Estimated by a model fitted to DFT

| Crystal | Symmetry | Case | Method | Remark | Result |
|---|---|---|---|---|---|
| 2H-AlN | - | scandium replacing an aluminum atom next to interstitial potassium | ML-HSE06 | shallow levels aren't counted | energy of the +1/-1 transition above the valence band top 5.24 eV |
| rutile TiO2 | - | Sn_Ti-O_i pair | estimated HSE06 | shallow levels aren't counted | 0/-2 level, VBM-referenced 1.93 eV |
| wurtzite ZnO | P63mc | Sb_Zn-Co_i pair | surrogate HSE06 | shallow levels aren't counted | ε(+4/+2) − E_V 1.04 eV |
| α-Al2O3 | - | substitutional Te on the O site immediately neighbouring substitutional Si on the Al site | ML-estimated HSE06 | shallow levels aren't counted | -2/-3 ionization level above the VBM 7.73 eV |
| α-quartz SiO2 | - | Hf on the Si sublattice in the first coordination shell of substitutional B on the Si site | ML-HSE06 | shallow levels aren't counted | transition level above valence band (+1/0) 0.33 eV |
| hafnon, HfSiO4 | - | complex of a N atom occupying an O site and Ni in place of one Si atom | estimated HSE06 | shallow levels aren't counted | -3/-4 level relative to the VBM 7.16 eV |
| quartz-type GeO2 | - | nearest-neighbour configuration of the Cl_O substitutional defect and a vacancy on the Ge sublattice | ML-estimated HSE06 | shallow levels aren't counted | E(+1/0) − E_VBM 2.19 eV |
| cubic In2O3 | - | Sb on In's site next to interstitial H | ML-HSE06 | shallow levels aren't counted | transition level above valence band (+3/+1) 2.48 eV |